# Predictions of a model fitted to DFT for possibly hypothetical materials

ML-PBE0 predicts that Ba2Al3B3Cl2O13 (P-6m2, hexagonal) has a static k value of 8.2.